Machine-learning estimates, not calculations

Task: estimate the surrogate r²SCAN+rVV10 result for SrPd2(110) covered by Zr3Te(110).
Answer: W_sep 3.6 J/m²

Q: What does surrogate r²SCAN+rVV10 give for RbSmS2(10-14) covered by WTe2(001) (remark: this method failed a lab check: work of separation)?
A: The W_sep is 0.29 J/m².

Q: What does surrogate r²SCAN+rVV10 give for PtCoO2(0001) covered by PrCd(111)?
A: The W_sep is 4.72 J/m².

Task: estimate the surrogate r²SCAN+rVV10 result for GaS(0001) covered by TiRu(110) (remark: this method failed a lab check: work of separation).
Answer: W_sep 1.29 J/m²

Q: What does surrogate r²SCAN+rVV10 give for NaCl(110) covered by PrPt2(110) (remark: this method failed a lab check: work of separation)?
A: The W_sep is 0.85 J/m².

Q: What does surrogate r²SCAN+rVV10 give for Sr3V2O8(0001) covered by rhombohedral Ga2O3(01-12)?
A: The W_sep is 1.15 J/m².

Task: estimate the surrogate r²SCAN+rVV10 result for V(110) deposited on Ta-terminated Ta2B(001) (remark: this method has passed no lab check, and failed one on pairs that react).
Answer: W_sep 5.01 J/m²

Task: estimate the surrogate r²SCAN+rVV10 result for Pt(100) covered by ZrB2(0001).
Answer: W_sep 6.73 J/m²

Q: What does surrogate r²SCAN+rVV10 give for YF3(010) covered by YPo(100) (remark: this method failed a lab check: work of separation)?
A: The W_sep is 0.26 J/m².

Q: What does surrogate r²SCAN+rVV10 give for Al(100) covered by SrMg(100)?
A: The W_sep is 1.82 J/m².

Task: estimate the surrogate r²SCAN+rVV10 result for ScS(100) covered by MnIr(112).
Answer: W_sep 2.23 J/m²

Q: What does surrogate r²SCAN+rVV10 give for ZrRh3(100) covered by tetragonal MoO2(001)?
A: The W_sep is 2.8 J/m².

Q: What does surrogate r²SCAN+rVV10 give for Ti2GaN(10-10) covered by ZrTe5(010)?
A: The W_sep is 0.71 J/m².

Q: What does surrogate r²SCAN+rVV10 give for BaMg2As2(0001) covered by CuAl(001) (remark: this method failed a lab check: work of separation)?
A: The W_sep is 1.58 J/m².

Q: What does surrogate r²SCAN+rVV10 give for Pm-3m TlBr(110) on R3m BaTiO3(11-20)?
A: The W_sep is 0.9 J/m².

Q: What does surrogate r²SCAN+rVV10 give for InVO4(010) covered by Ti2Se(010) (remark: this method failed a lab check: work of separation)?
A: The W_sep is 3.17 J/m².